Machine-learning estimates, not calculations

* baddeleyite-type HfO2, single Nb atom replacing Hf with interstitial Na as its nearest neighbour: ML-HSE06 (remark: shallow levels aren't counted) transition level above valence band (0/-1) 5.64 eV
* 4H-SiC, S substituting for Si and N substituting for C on neighbouring sites: estimated HSE06 energy released by the reaction N_C(+1) + S_Si(0) + 2 e⁻ → N_C–S_Si(-1) 1.7 eV